# Learned estimates of DFT results for materials that may not exist

## CdAl2Se4 (space group I-4), Ag on Cd's site
ML-HSE06 results
remark: further charges may be stable
acceptor ionization energy (0/−): 0.77 eV

## Cu2HgIn2S5 (space group Cm), Mg on In's site
ML-r²SCAN with HSE06 band edges results
remark: further charges may be stable
acceptor ionization energy (0/−): 0.05 eV

## CaB4S7 (space group No. 31), Mo incorporated on the B sublattice
ML-r²SCAN with HSE06 band edges results
remark: further charges may be stable
acceptor ionization energy (0/−): 2.69 eV

## luzonite-type In0.25Ga0.75N, Sn incorporated on the In sublattice
ML-DD-RSH-CAM results
remark: further charges may be stable
acceptor ionization energy (0/−): 2.98 eV

## Cd2WS4 (space group I-42m), interstitial H
ML-r²SCAN+rVV10 with HSE06 band edges results
remark: further charges may be stable
acceptor ionization energy (0/−): 1.26 eV

## Ba2CrZrO6 (space group I4/mmm), interstitial H
ML-DD-RSH-CAM results
remark: further charges may be stable
acceptor ionization energy (0/−): 2.98 eV

## Mg2CdGeTe4 (space group No. 121), Cd vacancy defect
ML-r²SCAN+rVV10 with HSE06 band edges results
remark: further charges may be stable
acceptor ionization energy (0/−): 0.26 eV

## CuGaTe2 (copper gallium telluride) (space group No. 122), Cu vacancy defect
ML-HSE06 results
remark: further charges may be stable
acceptor ionization energy (0/−): 0.04 eV

## AgZnInSe3 (space group No. 8), Zn on the In site
ML-HSE06 results
remark: further charges may be stable
acceptor ionization energy (0/−): 0.05 eV

## HgCd2Se3 (space group No. 9), Li incorporated on the Cd sublattice
ML-r²SCAN+rVV10 with HSE06 band edges results
remark: further charges may be stable
acceptor ionization energy (0/−): 0.01 eV

## SrAl4O7 (strontium dialuminate) (space group No. 62), N incorporated on the O sublattice
ML-HSE06 results
remark: further charges may be stable
acceptor ionization energy (0/−): 2.43 eV

## MgAu2F8 (space group P21/c), Se on F's site
ML-r²SCAN with HSE06 band edges results
remark: further charges may be stable
acceptor ionization energy (0/−): 3.65 eV

## BF3 (trifluoroborane) (space group No. 62), S incorporated on the F sublattice
ML-r²SCAN with HSE06 band edges results
remark: further charges may be stable
acceptor ionization energy (0/−): 6.47 eV

## CoTc2Sb3As3 (space group No. 2), As vacancy defect
ML-r²SCAN with HSE06 band edges results
remark: further charges may be stable
acceptor ionization energy (0/−): 0.36 eV

## Ta2RuPtSn2 (space group No. 122), Au incorporated on the Sn sublattice
ML-r²SCAN with HSE06 band edges results
remark: further charges may be stable
acceptor ionization energy (0/−): 0.48 eV

## Sr3P6O6N8 (space group P-3), Pt on N's site
ML-HSE06 results
remark: further charges may be stable
acceptor ionization energy (0/−): 2.97 eV

## ordered Li2ThTe1.5Se1.5 (space group No. 107), vanadium incorporated on the Th sublattice
ML-HSE06 results
remark: further charges may be stable
acceptor ionization energy (0/−): 0.35 eV

## Sr2GaGeN (space group No. 11), Li incorporated on the Sr sublattice
ML-r²SCAN with HSE06 band edges results
remark: further charges may be stable
acceptor ionization energy (0/−): 0.00 eV

## BaB2Se4 (space group No. 9), La incorporated on the Ba sublattice
ML-DD-RSH-CAM results
remark: further charges may be stable
acceptor ionization energy (0/−): 2.97 eV

## Sn3GeO5 (space group No. 4), As incorporated on the Ge sublattice
ML-HSE06 results
remark: further charges may be stable
acceptor ionization energy (0/−): 1.13 eV

## Zr3O3N2 (space group No. 8), N on the O site
ML-r²SCAN with HSE06 band edges results
remark: further charges may be stable
acceptor ionization energy (0/−): 0.64 eV

## BaAg2SnSeS3 (space group No. 1), N incorporated on the Se sublattice
ML-DD-RSH-CAM results
remark: further charges may be stable
acceptor ionization energy (0/−): 0.14 eV

## ZnSc2O4 (space group No. 227), O vacancy defect
ML-HSE06 results
remark: further charges may be stable
acceptor ionization energy (0/−): 4.87 eV

## BeSn2O3 (space group No. 15), Ta incorporated on the Be sublattice
ML-HSE06 results
remark: further charges may be stable
acceptor ionization energy (0/−): 1.65 eV

## RaAu2O4 (space group No. 88), Au on the Ra site
ML-HSE06 results
remark: further charges may be stable
acceptor ionization energy (0/−): 1.39 eV

## C12H12N4 (space group No. 14), Si incorporated on the N sublattice
ML-r²SCAN+rVV10 with HSE06 band edges results
remark: further charges may be stable
acceptor ionization energy (0/−): 2.49 eV

## BiPO4 (space group P21/m), Pb on Bi's site
ML-HSE06 results
remark: further charges may be stable
acceptor ionization energy (0/−): 1.08 eV

## NaGaS2 (space group No. 33), Na on the Ga site
ML-r²SCAN with HSE06 band edges results
remark: further charges may be stable
acceptor ionization energy (0/−): 1.26 eV

## RbHg2AlSe4 (space group No. 23), Se vacancy defect
ML-DD-RSH-CAM results
remark: further charges may be stable
acceptor ionization energy (0/−): 2.48 eV

## CaH2P2O7 (calcium dihydrogen diphosphate) (space group No. 15), Cl incorporated on the O sublattice
ML-r²SCAN with HSE06 band edges results
remark: further charges may be stable
acceptor ionization energy (0/−): 4.59 eV

## K4Li4CrW2O13 (space group No. 2), Li vacancy defect
ML-r²SCAN with HSE06 band edges results
remark: further charges may be stable
acceptor ionization energy (0/−): 1.63 eV

## MoTe2 (space group P63/mmc), Nb on Mo's site
ML-r²SCAN+rVV10 with HSE06 band edges results
remark: further charges may be stable
acceptor ionization energy (0/−): 0.15 eV